Machine-learning estimates, not calculations

estimated r²SCAN+rVV10 gives Pm-3m LuPd(110) on Fd-3m SrPd2(111) an ideal work of separation of 2.25 J m-2.
estimated r²SCAN+rVV10 predicts that P63/mmc Hf(10-10) on I4/mcm Mo5Si3(100) has an ideal work of separation of 4.51 J m-2.
estimated r²SCAN+rVV10 gives CuZn(110) bonded to KTaO3(110) (remark: this method failed a lab check: a work of adhesion's change between two substrates) an ideal work of separation of 0.71 J m-2.
estimated r²SCAN+rVV10 predicts that YAg(100) on top of TiSi2(021) [Cmcm] has an ideal work of separation of 3.12 J m-2.
estimated r²SCAN+rVV10 gives TaNi2(110) on top of Pd3Sn(110) an ideal work of separation of 3.9 J m-2.
estimated r²SCAN+rVV10 gives TiTe2(0001) on top of Nb3B2(100) an ideal work of separation of 1.76 J m-2.
estimated r²SCAN+rVV10 predicts that Ni(100) on top of AlNbO4(001) (remark: this method failed a lab check: work of separation) has an ideal work of separation of 1.05 J m-2.
estimated r²SCAN+rVV10 predicts that hexagonal Co(0001) on top of K(111) has an ideal work of separation of 1.2 J m-2.
estimated r²SCAN+rVV10 predicts that Mo3B2(201) on top of HoRh(110) has an ideal work of separation of 3.6 J m-2.
estimated r²SCAN+rVV10 predicts that I41/amd CaCrO4(100) on Pna21 ZnCl2(100) has an ideal work of separation of 0.71 J m-2.
estimated r²SCAN+rVV10 predicts that R-3m PdCoO2(01-12) on P21/m Nb2Se3(10-1) has an ideal work of separation of 0.66 J m-2.
estimated r²SCAN+rVV10 predicts that Hf(0001) on top of Ca3Ti2O7(100) (remark: this method failed a lab check: work of separation) has an ideal work of separation of 1.97 J m-2.